Surrogate-model predictions

Within ML-HSE06, a defect pair of a substitutional F impurity at the C site and a substitutional S impurity at the C site (FC–SC) in 4H-SiC (remark: shallow levels aren't counted) is found to have a trap level Et − Ev (3+/2+) of 1.85 eV.
Within ML-predicted HSE06, Cu on In's site next to S on O's site in bixbyite In2O3 (Ia-3) (remark: shallow levels aren't counted) is found to have a trap level Et − Ev (2+/0) of 1.78 eV.
Within ML-HSE06, a defect pair of a substitutional Ag impurity at the Hf site and a substitutional C impurity at the O site (AgHf–CO) in m-HfO2 (remark: shallow levels aren't counted) is found to have a trap level Et − Ev (3-/5-) of 4.07 eV.
Within estimated HSE06, a defect pair of a substitutional Be impurity at the Zn site and a substitutional P impurity at the O site (BeZn–PO) in monoclinic InGaZnO4 (#10) (an ordered alloy) (remark: shallow levels aren't counted) is found to have a trap level Et − Ev (0/-) of 2.27 eV.
A defect pair of a substitutional Na impurity at the Al site and a substitutional Y impurity at the Al site (NaAl–YAl) in AlN was studied in estimated HSE06 (remark: shallow levels aren't counted), where its trap level Et − Ev (0/-) equals 1.28 eV.
A defect pair of a substitutional Be impurity at the Y site and a substitutional Ge impurity at the Y site (BeY–GeY) in cubic Y2O3 (#206) was studied in ML-predicted HSE06 (remark: shallow levels aren't counted), where its trap level Et − Ev (3-/4-) equals 5.57 eV.
Within ML-HSE06, a defect pair of a substitutional Ti impurity at the Si site and the Cl interstitial (Ti_Si–Cl_i) in sinoite (Si2N2O) (remark: shallow levels aren't counted) is found to have a trap level Et − Ev (-/2-) of 5.37 eV.
Within ML-estimated HSE06, a defect pair of a substitutional La impurity at the Zn site and the Cr interstitial (La_Zn–Cr_i) in ZnO (remark: shallow levels aren't counted) is found to have a trap level Et − Ev (2+/+) of 1.78 eV.